All results below come from a machine-learned surrogate that estimates what the named method would give; none is a calculation or measurement. Some random noise has been added.

In this work, the binding energy (neutral defects, positive means attraction) for the F–Al complex (F(i)–Al(i)) in 4H-SiC (P6_3mc) at the ML-HSE06 hybrid DFT level is 2.6 eV.
With the ML-HSE06 hybrid DFT functional, the association energy (energy cost of separating the pair) for neutral pair from neutral constituents for an interstitial Cu atom neighboring Mo on a lattice site (Cu_i–Mo_C) in carbon (Fd-3m, no. 227) works out to 4.5 eV.
For reference, the ML-HSE06 hybrid DFT E_bind (neutral pair from neutral constituents, isolated defects minus complex) for an Al–La defect pair (AlGe–LaGe) in tetragonal GeO2 is 0.4 eV.
ML-HSE06 hybrid DFT predicts the pair binding energy (neutral defects, isolated defects minus complex) for fluorine in an interstitial position paired with niobium in an interstitial position (F_i–Nb_i) in CuAu-type InGaAs2 (ordered alloy) to be about 1.1 eV.
For reference, the ML-HSE06 hybrid DFT association energy for neutral pair from neutral constituents (energy cost of separating the pair) for a gold interstitial defect complexed with substitutional silicon on the antimony site (Au_i–Si_Sb) in GaSb is 0.4 eV.
Evaluating the binding energy (positive if they attract) (between neutral defects) for a Cd substitutional adjacent to the N interstitial in cubic diamond (carbon) with ML-HSE06 hybrid DFT gives about 3.38 eV.
